Neural-network predictions (not calculations):

compound	symmetry	theory	remark	result
C(111) (diamond structure) with a Cu₃Au(111) overlayer	-	ML-r2SCAN+rVV10 with HSE06 band edges	-	n-type barrier height 3.8 eV
orthorhombic CsCuS₄(001)	P2₁2₁2₁	ML-r2SCAN+rVV10	-	ionization energy 3.8 eV
tetragonal Hf₁₂Zr₈Ta₅Ga₁₅(111)	I4/mcm	ML-DFT-r2SCAN	-	work function 3.9 eV
amorphous H-Ta (48 at.% Ta, balance H, mass density 1.771 g cm⁻³)	-	ML-r2SCAN+rVV10	a learned potential made the glass	E-modulus 140 GPa
bilayer HfBr	-	ML-r2SCAN+rVV10	this method failed a lab check	work of separation W_sep 0.29 J/m^2
cubic K₂AgGaF₆	Fm3̄m	ML-r2SCAN+U	-	B0 57 GPa
cubic OAl₃	Pm3̄m	ML-DFT-PBEsol	-	shear modulus 42 GPa
triclinic PbAl₂PaO₈	P1̄	ML-r2SCAN+U	-	effective mass of holes 2.5 mₑ